Estimates, from a fitted model

# ML-estimated fundamental gap [eV]; ML-estimated Debye characteristic temperature [K]; ML-estimated highest optical phonon frequency [cm⁻¹]
Sm4Ti(SeS)4: 0.61 260 330
cubic ordered BeSe0.8S0.2 (F-43m): 3.9 480 590
CaGeSe3: 2.0 220 310
Y2MnMgO6: 2.5 550 670
Zn0.93Sn0.07Te: 2.0 220 190
PrAsS3: 2.0 260 370
CdB2Se4: 2.9 260 650
BaSe4As2: 1.6 170 270
Se2TlEu: 1.1 160 160
Cu2Hg0.8Cd0.2SnTe4: 0.46 180 190
triclinic Lu1.9In0.1W5Se13 (P-1): 0.9 210 290
NaDySe2: 3.0 250 190
Na2NiSe2: 1.1 230 270
RbGa(SeO3)2: 5.0 290 860
LaIn0.95Pb0.05Te2: 0.60 180 150
In0.75Ga0.25As0.2P0.8: 1.5 310 350
K4Co3Te4Cl14: 2.2 160 320
CsDy0.29Er0.71S2: 3.6 240 290
CuZn3(OBr2)2: 2.6 190 640
Al0.84Te0.4Se0.6: 2.6 220 430
Yb6ZnCO12: 4.2 390 1000
Ta6I11H: 1.6 110 580
La2Mn2Sb4Se3S8: 1.1 230 320
Zn0.69Mn0.31In2Se4: 1.7 200 250
GeS0.13Se0.87: 1.2 230 280
Cd0.92Hg0.08S: 2.1 210 300
BiCo0.95Sc0.05O3: 1.7 300 670
Cu2.97Fe0.03NO0.396: 1.6 260 690
Ca0.9Zn0.1Te: 3.0 230 210
orthorhombic Cu4Nb2Se11 (Pca2_1): 1.5 210 310
CeCu2GeSe4: 1.4 230 260
AgIn2Se0.15Te2.85Br: 1.3 140 200